# Properties predicted by machine learning for materials that may not exist (not simulated directly)

We ran ML-r2SCAN on a HfV7(40-1) slab (space group C2/m) and found that its work function is 3.81 eV.
When interstitial Te in Zn8O7Te (space group F-43m) (in the growth that favours it most) is calculated with ML-r2SCAN with HSE06 band edges (remark: further charges may be stable), the formation energy with Fermi level in mid gap is 4.20 eV.
When Cu(VO3)2 (space group P-1) is calculated with ML-r2SCAN+rVV10, the hole mass is 6.1 m_e.
We ran ML-r2SCAN+rVV10 on amorphous Al61Fe39 oxide (remark: a learned potential made the glass) and found that its Young's modulus is 136 GPa.
We ran ML-r2SCAN+rVV10 with HSE06 band edges on a silicon dopant on an aluminum site in aluminum thiophosphate (AlPS4) (space group P-42c) (at the allowed chemical potentials that minimize its formation energy) (remark: further charges may be stable) and found that its formation energy with Fermi level in mid gap is 1.06 eV.
We ran ML-r2SCAN+rVV10 on a stack of two WSSe monolayers (remark: this method failed a lab check) and found that its work of separation is 0.353 J/m².
We ran ML-HSE06 + spin-orbit coupling on the interface of Al0.125Ga0.875As0.1875Sb0.8125 with CdSe on a (001) AlSb substrate (remark: this method failed a lab check) and found that its electron barrier from the first layer into the second is -0.47 eV.
We ran ML-r2SCAN+rVV10 on a-Zn14.7In9.1Sn8Ge8O60.2 (remark: a learned potential made the glass) and found that its Young's modulus is 100 GPa.
When BaCaHf2N4 (space group P-1) is calculated with ML-r2SCAN, the shear modulus is 69 GPa.
When an AcIr4La3O4(001) slab (space group Cmm2) is calculated with an ML model of the study of adsorption in HSE06 (starting from r2SCAN+rVV10's structures), the adsorption energy of H by HSE06 is -0.47 eV.
When a neutral N vacancy in HfTi2N4 (space group P2/c) (N-rich) is calculated with ML-r2SCAN, the formation energy is 1.38 eV.
We ran ML-r2SCAN on the (100) surface of Ti2Al (space group I4/mcm) and found that its work function is 3.91 eV.
When GaO5SbSr (space group C2/c) is calculated with ML-r2SCAN+U, the electron effective mass is 0.35 m_e.
When a neutral niobium-site vacancy in Nb2O9Sr4 (space group P21/c) (Nb-rich) is calculated with ML-r2SCAN, the formation energy is 14.39 eV.
When monolayer HfS2 on Ru(0001) is calculated with ML-r2SCAN+rVV10 with HSE06 band edges (remark: this method failed a lab check), the electron barrier is 0.41 eV.
We ran ML-r2SCAN+rVV10 with HSE06 band edges on Fm-3m NaCl(100) on I41/amd ScVO4(101) and found that its valence offset (film less substrate) is 0.05 eV.
When a Pnma Co2Si (001) contact to P63/mmc CuScO2 (10-10) is calculated with ML-r2SCAN+rVV10 with HSE06 band edges (remark: this method failed a lab check), the electron barrier is 1.96 eV.
When an Al2GeSe4(0001) slab (space group P-3m1) is calculated with an ML model of the study of adsorption in HSE06+D4 (starting from r2SCAN+rVV10's structures), the adsorption energy of CO by HSE06+D4 is -0.08 eV.
We ran ML-r2SCAN on CRe2Ti (space group Cmcm) and found that its bulk modulus is 318 GPa.
When an antimony dopant on a lanthanum site in lanthanum tantalate (LaTaO4) (space group Pnna) is calculated with an ML model of the study of a defect (r2SCAN, against HSE06's band edges) (remark: further charges may be stable), the defect's formation energy in mid-gap, under the growth that favours it is 0.67 eV.
We ran ML-r2SCAN+rVV10 with HSE06 band edges on R-3m Y2C(10-14) on Pmc21 AlGaN2(010) [wurtzite (10-10)] (remark: this method failed a lab check) and found that its electron barrier is 1.75 eV.
When LaN5Ru3Y9 (space group Cm) is calculated with ML-r2SCAN, the plasma frequency is 1.92 eV.
We ran ML-r2SCAN on an Al3Ti2(001) slab (space group C2/m) and found that its adsorption energy of H by r2SCAN is -0.25 eV.
When MgBeSi2N4 (space group Amm2) is calculated with ML-r2SCAN+rVV10, the shear modulus is 127 GPa.